Machine-learning estimates, not calculations

Compound; Symmetry; System; Functional; Remark; Acceptor level (0/−) below Ec [eV]
InGaZnO4; P2/m; Cd on Ga's site next to Mg on Zn's site, an ordered alloy; estimated DFT-HSE06; shallow levels aren't counted; 2.35